Values estimated by a neural network for known or invented materials (not first-principles results).

With ML-r2SCAN+U, we obtain for a neutral V$_\text{O}$ center in calcium technetium oxide (CaTcO$_3$) (Pnma) (at the O-rich extreme) an E$_f$ of 4.95 eV.
Calculations on a neutral Vac$_\text{V}$ center in intermetallic Ti$_2$V$_4$Al$_3$ (C2/m) (at the V-rich extreme) with ML-r2SCAN yield an E$_f$ of 1.85 eV.
Calculations on a neutral V$_\text{Nd}$ center in intermetallic NdOsBi$_4$ (Pbam) (at the Nd-rich extreme) with ML-r2SCAN yield an E$_f$ of 3.14 eV.
With ML-r2SCAN+rVV10, we obtain for a neutral V$_\text{S}$ center in B$_5$Te$_2$As$_3$Se$_4$S$_3$ (Cmcm) (at the S-rich extreme) an E$_f$ of 3.41 eV.
Calculations on a neutral V$_\text{Ca}$ center in calcium zinc oxide (CaZnO$_2$) (Pnma) (at the Ca-rich extreme) with ML-r2SCAN yield an E$_f$ of 8.40 eV.
Calculations on a neutral Te vacancy in Ba2YGaTe5 (Cmc21) (Te-rich) with ML-r2SCAN+rVV10 yield an E$_f$ of 1.99 eV.
With ML-r2SCAN+D4, we obtain for a neutral V$_\text{S}$ center in GaGeS (R$\bar{3}$m) (at the S-rich extreme) an E$_f$ of 3.44 eV.
With ML-r2SCAN, we obtain for a neutral V$_\text{Sr}$ center in intermetallic SrAu$_2$Pd (Cmcm) (at the Sr-rich extreme) an E$_f$ of 3.56 eV.
With ML-r2SCAN, we obtain for a neutral V$_\text{Ni}$ center in intermetallic HfNiPd$_2$ (P6$_3$/mmc) (at the Ni-rich extreme) an E$_f$ of 1.57 eV.
With ML-r2SCAN, we obtain for a neutral V$_\text{O}$ center in lanthanum lutetium oxide (La$_3$LuO$_6$) (I4cm) (at the O-rich extreme) an E$_f$ of 6.46 eV.
With ML-r2SCAN, we obtain for a neutral V$_\text{In}$ center in intermetallic Ba$_6$IrIn (C2/m) (at the In-rich extreme) an E$_f$ of 1.07 eV.
With ML-r2SCAN, we obtain for a neutral V$_\text{Fe}$ center in intermetallic Fe$_3$Ni (Pm$\bar{3}$m) (at the Fe-rich extreme) an E$_f$ of 1.62 eV.
Calculations on a neutral V$_\text{Ni}$ center in nickel titanium silicide (Ni$_2$TiSi) (Fm$\bar{3}$m) (at the Ni-rich extreme) with ML-r2SCAN yield an E$_f$ of 0.18 eV.
Calculations on a neutral V$_\text{Sn}$ center in SnGe$_2$PtO$_8$ (Cmmm) (at the Sn-rich extreme) with ML-r2SCAN yield an E$_f$ of 9.44 eV.
With ML-r2SCAN, we obtain for a neutral V$_\text{O}$ center in C$_4$H$_{12}$N$_4$O$_6$ (C2/c) (at the O-rich extreme) an E$_f$ of 2.56 eV.
With ML-r2SCAN+rVV10, we obtain for a neutral V$_\text{O}$ center in barium strontium rhodium oxide (Ba$_3$Sr$_3$RhO$_2$) (C2/m) (at the O-rich extreme) an E$_f$ of 6.20 eV.
Calculations on a neutral V$_\text{Y}$ center in intermetallic Y$_2$RhAl$_8$ (P4/mmm) (at the Y-rich extreme) with ML-r2SCAN yield an E$_f$ of 2.94 eV.
Calculations on a neutral V$_\text{O}$ center in MnCoYBaO$_5$ (Pm) (at the O-rich extreme) with ML-r2SCAN yield an E$_f$ of 3.60 eV.
Calculations on a neutral V$_\text{Bi}$ center in intermetallic BiCuIn (P$\bar{6}$2m) (at the Bi-rich extreme) with ML-r2SCAN yield an E$_f$ of 0.40 eV.
Calculations on a neutral V$_\text{Sr}$ center in cesium strontium uranium oxide (Cs$_4$SrU$_3$O$_{12}$) (P4cc) (at the Sr-rich extreme) with ML-r2SCAN yield an E$_f$ of 9.32 eV.
With ML-r2SCAN, we obtain for a neutral V$_\text{Ba}$ center in barium zinc germanide (BaZn$_4$Ge$_{12}$) (Im$\bar{3}$) (at the Ba-rich extreme) an E$_f$ of 3.71 eV.
With ML-r2SCAN, we obtain for a neutral Fe vacancy in MnFe2GaN4 (I-42m) (Fe-rich) an E$_f$ of 2.70 eV.
With ML-r2SCAN, we obtain for a neutral V$_\text{Ca}$ center in intermetallic Ca$_2$AuGa$_3$ (Cm) (at the Ca-rich extreme) an E$_f$ of 2.58 eV.
Calculations on a neutral Bi vacancy in CaBi4O8 (R-3m) (Bi-rich) with ML-r2SCAN+U yield an E$_f$ of 2.79 eV.